According to ML-r2SCAN, neutral V(O) in HfO₂ (space group Fm-3m, cubic) has a change of the net moment by a vacancy of 0.003 μB.
According to ML-r2SCAN, neutral V(Sc) in Sc₂Rh₃Sn₅ (space group Cmc2₁, orthorhombic) has a change of the net moment by a vacancy of 0.001 μB.